Surrogate-model predictions

ML-estimated hybrid DFT (HSE06) run on corundum (alumina), Sn_Al–Ta_Al finished: association energy for Fermi level at the valence band maximum (energy released on pairing) = -0.84 eV
estimated hybrid DFT (HSE06) run on zirconia (ZrO2) (P2_1/c), vacancy-mediated Ga diffusion on the O sublattice, monoclinic, 1+ charge state finished: migration barrier = 2.79 eV
ML-estimated hybrid DFT (HSE06) run on wurtzite AlN (P63mc), Be on Al's site next to interstitial Cl finished: association energy for (Be_Al-Cl_i)[+1] from Be_Al[0] + Cl_i[+1] (energy released on pairing) = 1.27 eV
estimated DFT (r2SCAN) run on calcium fluoride (CaF2) (Fm-3m), vacancy-mediated Si diffusion on the F sublattice, fluorite-type, 2- charge state finished: migration barrier = 2.39 eV
surrogate hybrid DFT (HSE06) run on β-silicon nitride, K_i–O_i finished: association energy for (K_i-O_i)[-1] from K_i[+1] + O_i[-2] (energy released on pairing) = 2.04 eV
ML-predicted hybrid DFT (HSE06) run on α-quartz silica (P3_221), Ge_Si–Na_Si finished: association energy for neutral pair from neutral constituents (energy released on pairing) = 0.54 eV
ML-DFT (r2SCAN) run on GaP (F-43m), Y migration by the vacancy mechanism, zinc-blende, on Ga's site, paired with a vacancy of Ga, charge -3 finished: migration barrier = 2.33 eV
ML-estimated DFT (r2SCAN) run on zinc telluride (ZnTe) (F-43m), vacancy-mediated W diffusion on the Zn sublattice, zinc-blende, 1- charge state finished: migration barrier = 1.68 eV
ML-hybrid DFT (HSE06) run on hexagonal lanthanum oxide (P-3m1), P_La–Zr_La (remark: shallow levels aren't counted) finished: charge-state transition level (+1/-1) referenced to the VBM = 4.25 eV
ML-predicted hybrid DFT (HSE06) run on diamond-cubic germanium, C_Ge–C_i (remark: shallow levels aren't counted) finished: charge-state transition level (0/-1) referenced to the VBM = 0.73 eV
ML-estimated hybrid DFT (HSE06) run on zinc-blende InP (F-43m), I on P's site next to Nb on In's site (remark: shallow levels aren't counted) finished: charge-state transition level (+2/0) referenced to the VBM = 1.2 eV
ML-predicted DFT (r2SCAN) run on silicon (Si) (Fd-3m), W diffusing interstitially, diamond-cubic, 1+ charge state finished: migration barrier = 1.74 eV
surrogate hybrid DFT (HSE06) run on anatase (titanium dioxide), Al_Ti–Cl_i finished: association energy for Fermi level in the middle of the gap (energy released on pairing) = 0.5 eV
surrogate hybrid DFT (HSE06) run on zinc-blende GaAs (F-43m), C on As's site next to Y on Ga's site finished: association energy for neutral pair from neutral constituents (energy released on pairing) = 0.31 eV
estimated hybrid DFT (HSE06) run on beta-gallium oxide (C2/m), Mo_Ga–N_O finished: association energy for Fermi level at the host's own trapped hole's level (energy released on pairing) = -3.26 eV
ML-predicted hybrid DFT (HSE06) run on ordered Hf0.5Zr0.5O2 (Pc), C_O–Ta_Zr, ordered alloy finished: association energy for (C_O-Ta_Zr)[-5] from C_O[-2] + Ta_Zr[-3] (energy released on pairing) = -0.32 eV
ML-predicted hybrid DFT (HSE06) run on disilicon dinitride oxide (Si2N2O) (Cmc2_1), As_N–Te_O finished: association energy for neutral pair from neutral constituents (energy released on pairing) = 0.25 eV
ML-estimated hybrid DFT (HSE06) run on wurtzite ZnO (P63mc), Ag on Zn's site next to interstitial vanadium (V, which isn't a vacancy) finished: association energy for (Ag_Zn-vanadium_i)[+2] from Ag_Zn[-1] + vanadium_i[+3] (energy released on pairing) = 2.18 eV
ML-hybrid DFT (HSE06) run on 4H-silicon carbide (P6_3mc), Al_Si–Cu_i finished: association energy for Fermi level at the conduction band minimum (energy released on pairing) = -0.08 eV
ML-hybrid DFT (HSE06) run on CuAu-I ordered In0.5Ga0.5As, B_In–Si_In, ordered alloy finished: association energy for Fermi level in the middle of the gap (energy released on pairing) = -0.14 eV
ML-hybrid DFT (HSE06) run on cubic gallium antimonide, Ag_Ga–H_i (remark: shallow levels aren't counted) finished: charge-state transition level (0/-1) referenced to the VBM = 0.02 eV
estimated DFT (r2SCAN) run on lithium tantalate (LiTaO3) (R3c), Zr diffusing interstitially, rhombohedral, 4+ charge state finished: migration barrier = 3.5 eV
surrogate hybrid DFT (HSE06) run on cubic cadmium telluride, N_Te–Ni_i (remark: shallow levels aren't counted) finished: charge-state transition level (+1/0) under the CBM = 0.86 eV
estimated hybrid DFT (HSE06) run on h-BN (P63/mmc), Ca on B's site next to interstitial K finished: association energy for Fermi level at the conduction band minimum (energy released on pairing) = 1.45 eV
estimated hybrid DFT (HSE06) run on c-boron arsenide, Fe_B–Ga_B finished: association energy for (Fe_B-Ga_B)[+1] from Fe_B[+1] + Ga_B[0] (energy released on pairing) = 0.09 eV
ML-predicted DFT (r2SCAN) run on tantalum nitride (TaN) (P-6m2), vacancy-mediated Y diffusion on the N sublattice, WC-type finished: migration barrier = 4.72 eV
ML-predicted hybrid DFT (HSE06) run on monoclinic HfO2 (P21/c), Be on Hf's site next to N on O's site finished: association energy for neutral pair from neutral constituents (energy released on pairing) = 3.31 eV
ML-hybrid DFT (HSE06) run on 2H-tungsten disulfide, Ge_W–Si_W finished: association energy for Fermi level at the valence band maximum (energy released on pairing) = 0.1 eV
ML-hybrid DFT (HSE06) run on 2H-tungsten diselenide, C_Se–Sn_W finished: association energy for (C_Se-Sn_W)[-2] from C_Se[-1] + Sn_W[-1] (energy released on pairing) = 0.15 eV
surrogate hybrid DFT (HSE06) run on alpha-quartz germanium dioxide (P3_121), Se_O–Si_Ge finished: association energy for (Se_O-Si_Ge)[+2] from Se_O[+2] + Si_Ge[0] (energy released on pairing) = 0 eV
ML-estimated hybrid DFT (HSE06) run on cuprous oxide (Cu2O) (Pn-3m), Mo_Cu–Zn_Cu finished: association energy for (Mo_Cu-Zn_Cu)[+1] from Mo_Cu[0] + Zn_Cu[+1] (energy released on pairing) = 0.21 eV
surrogate hybrid DFT (HSE06) run on wurtzite gallium nitride (P6_3mc), Sb_Ga–V_Ga finished: association energy for (Sb_Ga-V_Ga)[0] from Sb_Ga[+2] + V_Ga[-2] (energy released on pairing) = 2.25 eV